Neural-network predictions (not simulated directly)

BeTe (001)–PtSn interface / ML-r2SCAN / interface energy 0.90 J/m²
CoSi2 on AlGaN2(000-1) / ML-r2SCAN / interface energy 1.34 J/m²
W5Si3 on 4H-SiC(000-1) / ML-r2SCAN / interface energy 2.24 J/m²
BP (110)–Tl interface / ML-r2SCAN / interface energy 1.77 J/m²
GaN (0001)–Hf2Au interface / ML-r2SCAN / interface energy -0.23 J/m²
FeGe on AlN(000-1) / ML-r2SCAN / interface energy 2.41 J/m²
AlGaN2 (0001)–Zr3Si2 interface / ML-r2SCAN / interface energy 0.16 J/m²
BAs (110)–Ti2AlC interface / ML-r2SCAN / interface energy -0.21 J/m²